Crystal  Symmetry  Functional  Direct absorption onset at α = 1 μm⁻¹ [eV]
Ag2Tl2OBr2  I4/mmm  ML-r2SCAN+rVV10 shifted to the HSE06 gap  2.38